Neural-network predictions for real and hypothetical materials (not first-principles results).

Cr3GaSe5(102) surface (C2/m, no. 12), from the bulk band edges by ML-HSE06 -> ionization energy 5.41 eV
NiNbF6 (P-1), (011) surface, from the bulk band edges by ML-HSE06 -> ionization energy 6.68 eV
MoB2S4(11-20) surface (P-6m2, no. 187), from the bulk band edges by ML-HSE06 -> ionization energy 5.76 eV
SnCuCl6(1-11) surface (P-1, no. 2), from the bulk band edges by ML-HSE06 -> ionization energy 8.57 eV
Sn2BrF3 (Cmcm), (172) surface, from the bulk band edges by ML-HSE06 -> ionization energy 6.29 eV
GeAs2(100) surface (I4_122, no. 98), from the bulk band edges by ML-r2SCAN+rVV10 -> ionization energy 5.14 eV
Mn5H3ClLiNS (P21/c), (10-1) surface, from the bulk band edges by ML-HSE06 -> ionization energy 4.94 eV
SrTiSi3O9 (P-6c2), (0001) surface, from the bulk band edges by ML-r²SCAN -> ionization energy 4.25 eV
CaAs2O6(001) surface (P2_1/c, no. 14), from the bulk band edges by ML-HSE06 -> ionization energy 8.82 eV
NaAsF6 (R-3), (10-14) surface, from the bulk band edges by ML-HSE06 -> ionization energy 11.71 eV
ScPO4(100) surface (I4_1/amd, no. 141), from the bulk band edges by ML-r²SCAN -> ionization energy 8.28 eV
NaGeB3(10-14) surface (R-3m, no. 166), from the bulk band edges by ML-r²SCAN -> ionization energy 4.60 eV
SnTiGeO6(10-12) surface (P-31c, no. 163), from the bulk band edges by ML-r²SCAN -> ionization energy 8.10 eV
SnSr2SbAs(100) surface (P2_1/m, no. 11), from the bulk band edges by ML-HSE06 -> ionization energy 3.94 eV
PrAs2Rh3S5 (Pca21), (010) surface, from the bulk band edges by ML-r²SCAN (remark: 4f levels left out) -> ionization energy 5.38 eV
MgPa2O6 (C2/c), (021) surface, from the bulk band edges by ML-r2SCAN+U -> ionization energy 7.23 eV
Ni2SiO4(01-1) surface (P-1, no. 2), from the bulk band edges by ML-HSE06 -> ionization energy 7.35 eV
PrRbO2(0001) surface (R-3m, no. 166), from the bulk band edges by ML-HSE06 (remark: 4f levels left out) -> ionization energy 2.30 eV
GaSr2SbTe5(110) surface (Cmc2_1, no. 36), from the bulk band edges by ML-r2SCAN+rVV10 -> ionization energy 4.90 eV
Ag3AlCs5GeP5(001) surface (P2, no. 3), from the bulk band edges by ML-r2SCAN+rVV10 -> ionization energy 1.76 eV
AlHgSiSb3(100) surface (C222_1, no. 20), from the bulk band edges by ML-HSE06 -> ionization energy 4.82 eV
HfRu2Si(110) surface (Fm-3m, no. 225), from the bulk band edges by ML-r²SCAN -> ionization energy 3.76 eV
GeO2 (Pbcn), (010) surface, from the bulk band edges by ML-HSE06 -> ionization energy 9.13 eV
Ba2P7Cl(100) surface (P2_1/m, no. 11), from the bulk band edges by ML-r2SCAN+rVV10 -> ionization energy 4.77 eV